Machine-learning estimates, not calculations

crystal & theory & remark & work of separation [J/m²] \\
\hline
Y2BiO2(103)/thorium mononitride (100) interface & ML-r²SCAN+rVV10 & - & 1.63 \\
praseodymium(0001)/molybdenum mononitride (11-20) interface & ML-r²SCAN+rVV10 & - & 3.36 \\
platinum silicide (100)/niobium(110) interface & ML-r²SCAN+rVV10 & - & 4.05 \\
niobium monoxide (100)/Zr3Al3C5(0001) interface & ML-r²SCAN+rVV10 & - & 3.2 \\
zirconium carbide (100)/lithium(110) interface & ML-r²SCAN+rVV10 & - & 1.43 \\
PtAl(100)/titanium hydride (101) interface & ML-r²SCAN+rVV10 & - & 2.02 \\
titanium monosilicide (001)/diyttrium carbide (0001) interface & ML-r²SCAN+rVV10 & - & 2.56 \\
Pm-3m BaNbO3(110) on P21/c Ca3WO6(10-1) & ML-r²SCAN+rVV10 & this method failed a lab check: work of separation & 2.58 \\
iron(110)/Nb3Si2(100) interface & ML-r²SCAN+rVV10 & - & 4.36 \\
YNi2(100)/gold(111) interface & ML-r²SCAN+rVV10 & - & 3.06 \\
NbIr(110)/hexagonal silicon nitride (10-10) interface & ML-r²SCAN+rVV10 & this method failed a lab check: work of separation & 3.5 \\
Ti2GaC(0001)/potassium(110) interface & ML-r²SCAN+rVV10 & - & 0.95 \\
beryllium sulfide (100)/lead fluoride (111) interface & ML-r²SCAN+rVV10 & - & 1.16 \\
CaAg(010)/aluminum fluoride (10-14) interface & ML-r²SCAN+rVV10 & this method failed a lab check: work of separation & 0.91 \\
Pm-3m Ni3Si(100) on Pm-3m RbCaF3(110) & ML-r²SCAN+rVV10 & this method failed a lab check: work of separation & 0.83 \\
rubidium chloride (110)/terbium arsenate (100) interface & ML-r²SCAN+rVV10 & - & 0.59 \\
CoSn(20-21)/iron platinum (101) interface & ML-r²SCAN+rVV10 & - & 3.12 \\
tantalum diarsenide (10-1)/discandium carbide (0001) interface & ML-r²SCAN+rVV10 & - & 2.92 \\
Fm-3m Cs2TeCl6(100) on I41/a SrMoO4(001) & ML-r²SCAN+rVV10 & - & 0.23 \\
TbZn(100)/neodymium orthoborate (101) interface & ML-r²SCAN+rVV10 & this method failed a lab check: work of separation & 1.81 \\
TaNi3(010)/niobium(111) interface & ML-r²SCAN+rVV10 & - & 4.98 \\
lithium(110)/CaMg2Bi2(10-11) interface & ML-r²SCAN+rVV10 & this method failed a lab check: work of separation & 0.87 \\
zinc(0001)/nickel carbide (10-14) interface & ML-r²SCAN+rVV10 & - & 3.67 \\
CuPd(110) on YSi(111) (CrB structure) & ML-r²SCAN+rVV10 & this method has passed no lab check, and failed one on pairs that react & 3.03 \\
Ir3Si(110)/α-W(110) interface & ML-r²SCAN+rVV10 & - & 6.73 \\
thorium mononitride (100)/4H silicon carbide (11-20) interface & ML-r²SCAN+rVV10 & this method failed a lab check: work of separation & 2.66 \\
nickel(001)–nickel disilicide (111) (fluorite structure) interface & ML-r²SCAN+rVV10 & this method has passed no lab check, and failed one on pairs that react & 4.11 \\
YGa2(0001)/GeAsSe(001) interface & ML-r²SCAN+rVV10 & this method failed a lab check: work of separation & 2.42 \\
P6/mmm TiB2(10-12) on P-3m1 CaZn2As2(0001) & ML-r²SCAN+rVV10 & this method failed a lab check: work of separation & 2.06 \\
CuAu(101)–zirconia(111) (baddeleyite structure) interface & ML-r²SCAN+rVV10 & this method failed a lab check: a work of adhesion's change between two substrates & 0.89 \\
TbMg(111)/praseodymium dihydride (111) interface & ML-r²SCAN+rVV10 & - & 1.5 \\
Fd-3m PrMg2(111) on P63/mmc Ti2GaC(0001) & ML-r²SCAN+rVV10 & - & 2.75 \\